Surrogate-model predictions

We ran ML-HSE06 on a P–Al defect pair (P$_\text{Zr}$–Al$_\text{Zr}$) in HZO (space group Pc, #7) (ordered alloy phase) and found that its pairing energy (Al$_\text{Zr}^{-}$ + P$_\text{Zr}^{+}$ ⇌ (Al$_\text{Zr}$–P$_\text{Zr}$)$^{0}$, positive = bound) is 0.7 eV.
We ran ML-HSE06 on a Ge–Ca defect pair (Ge$_\text{Zn}$–Ca$_\text{Zn}$) in zinc oxide and found that its pairing energy (Fermi energy at the conduction band edge, positive = bound) is 0.1 eV.
When a Li–P defect pair (Li$_\text{i}$–P$_\text{Si}$) in silicon is calculated with estimated HSE06, the pairing energy (P$_\text{Si}^{+}$ + Li$_\text{i}^{+}$ + 2 e⁻ ⇌ (P$_\text{Si}$–Li$_\text{i}$)$^{0}$, positive = bound) is -0.01 eV.
We ran ML-HSE06 on a K–W defect pair (K$_\text{i}$–W$_\text{Zn}$) in zinc selenide and found that its pairing energy (W$_\text{Zn}^{+}$ + K$_\text{i}^{+}$ ⇌ (W$_\text{Zn}$–K$_\text{i}$)$^{2+}$, positive = bound) is -0.18 eV.
When a Li–In defect pair (Li$_\text{i}$–In$_\text{Zr}$) in m-zirconia is calculated with surrogate HSE06, the pairing energy (In$_\text{Zr}^{0}$ + Li$_\text{i}^{+}$ ⇌ (In$_\text{Zr}$–Li$_\text{i}$)$^{+}$, positive = bound) is 0.26 eV.
We ran estimated HSE06 on a vacancy–B defect pair (V$_\text{P}$–B$_\text{In}$) in indium phosphide and found that its pairing energy (B$_\text{In}^{0}$ + V$_\text{P}^{+}$ ⇌ (B$_\text{In}$–V$_\text{P}$)$^{+}$, positive = bound) is 0.3 eV.
We ran estimated HSE06 on F on O's site next to interstitial Mn in HfO2 (space group Pca21) and found that its pairing energy (F$_\text{O}^{+}$ + Mn$_\text{i}^{0}$ ⇌ (F$_\text{O}$–Mn$_\text{i}$)$^{+}$, positive = bound) is 0.13 eV.
When a S–C defect pair (S$_\text{N}$–C$_\text{Al}$) in aluminum nitride is calculated with estimated HSE06, the pairing energy (neutral defects, positive = bound) is 3.6 eV.
We ran estimated HSE06 on Al on Ge's site next to Pd on Ge's site in diamond-cubic Ge (space group Fd-3m) and found that its pairing energy (neutral defects, positive = bound) is 0.66 eV.
When a Cu–Te defect pair (Cu$_\text{i}$–Te$_\text{O}$) in alpha-quartz silica is calculated with estimated HSE06, the pairing energy (neutral defects, positive = bound) is 1.2 eV.
When a Ta–Al defect pair (Ta$_\text{Al}$–Al$_\text{O}$) in theta-alumina is calculated with surrogate HSE06, the pairing energy (Al$_\text{O}^{-}$ + Ta$_\text{Al}^{0}$ ⇌ (Al$_\text{O}$–Ta$_\text{Al}$)$^{-}$, positive = bound) is 1.65 eV.
When a Ge–As defect pair (Ge$_\text{B}$–As$_\text{B}$) in h-boron nitride (space group P6$_{3}$/mmc, #194) is calculated with estimated HSE06, the pairing energy (As$_\text{B}^{0}$ + Ge$_\text{B}^{+}$ ⇌ (As$_\text{B}$–Ge$_\text{B}$)$^{+}$, positive = bound) is 0.6 eV.